Machine-learning estimates, not calculations

the hexagonal Hf5Ge3(0001)/cubic CeO2(111) interface was studied in estimated r2SCAN+rVV10 (remark: this method failed a lab check: work of separation), where its work of separation equals 2.73 J/m².
Pm-3m YPt3(100) on Cmcm LaRh(010) was studied in estimated r2SCAN+rVV10, where its work of separation equals 3.63 J/m².
Within estimated r2SCAN+rVV10, the tetragonal VNi3(001)/orthorhombic GeS(100) interface (remark: this method failed a lab check: work of separation) is found to have a work of separation of 2.51 J/m².
Within estimated r2SCAN+rVV10, the FeB-type ZrGe(110)/orthorhombic ZrPtGe(100) interface is found to have a work of separation of 3.31 J/m².
Within estimated r2SCAN+rVV10, the body-centered cubic Mo(110)/orthorhombic AuSn4(001) interface is found to have a work of separation of 2.93 J/m².
Within estimated r2SCAN+rVV10, the cubic HoTl(100)/face-centered cubic Th(110) interface is found to have a work of separation of 2.39 J/m².
Within estimated r2SCAN+rVV10, the CsCl-type VTc(110)/monoclinic VS4(11-1) interface (remark: this method failed a lab check: work of separation) is found to have a work of separation of 2.99 J/m².
Within estimated r2SCAN+rVV10, the cubic TiN(100)/triclinic Mg2V2O7(010) interface (remark: this method failed a lab check: work of separation) is found to have a work of separation of 1.29 J/m².